compound & symmetry & system & method & result \\
\hline
Sr3MgPt8 & No. 160 & (11-23)-oriented surface & ML-RPBE & CO adsorption energy (RPBE) -2.08 eV \\
CsNi2Si2 & No. 139 & (110)-oriented surface & an ML model of the study of adsorption in HSE06 (starting from r2SCAN's structures) & HSE06 ΔE_ads(S) -1.71 eV \\
Mo2Te3 & No. 63 & (100)-oriented surface & ML-RPBE & N adsorption energy (RPBE) 1.58 eV \\
TbCoCu3 & Pm-3m & (110) surface & an ML model of the study of adsorption in HSE06 (starting from r2SCAN's structures) & HSE06 ΔE_ads(S) -2.79 eV \\
Fe7AuB7 & No. 25 & (010)-oriented surface & an ML model of the study of adsorption in HSE06+D4 (starting from r2SCAN's structures) & energy change on hydrogen adsorption using the HSE06 hybrid functional with Grimme's D4 dispersion -0.52 eV \\
TiAl2Te2PtO12 & No. 186 & (0001)-oriented surface & an ML model of the study of adsorption in HSE06 (starting from r2SCAN's structures) & HSE06 ΔE_ads(H) -1.69 eV \\
Nb2MoTe6 & No. 12 & (13-2)-oriented surface & ML-RPBE & OH adsorption energy (RPBE) 0.35 eV \\
Na5GeAs3 & No. 15 & (100)-oriented surface & ML-r2SCAN & ΔE_ads(CO) at the r²SCAN level -0.28 eV \\
CaNbRe3Mo3N2 & P21/c & (010) surface & ML-RPBE & N adsorption energy (RPBE) -0.76 eV \\
WRe6Ir & P-6m2 & (10-11) surface & ML-RPBE & H adsorption energy (RPBE) -0.67 eV \\
CaO & No. 216 & (110)-oriented surface & ML-RPBE & S adsorption energy (RPBE) -0.15 eV \\
Ag6AlO2 & No. 11 & (001)-oriented surface & an ML model of the study of adsorption in HSE06 (starting from r2SCAN+rVV10's structures) & E_ads of CO (HSE06) -0.34 eV \\
Li3AsSe4 & No. 31 & (010)-oriented surface & an ML model of the study of adsorption in HSE06 (starting from r2SCAN+rVV10's structures) & HSE06 ΔE_ads(S) 0.68 eV \\
Ni5PbZn & No. 123 & (001)-oriented surface & an ML model of the study of adsorption in HSE06+D4 (starting from r2SCAN's structures) & energy change on nitrogen adsorption using the HSE06 hybrid functional with Grimme's D4 dispersion 0.11 eV \\
La12Zn6Al & No. 204 & (100)-oriented surface & ML-r2SCAN & ΔE_H* (r2SCAN) -0.93 eV \\
Ca5B3N6 & Im-3m & (211) surface & ML-RPBE & N adsorption energy (RPBE) -0.15 eV \\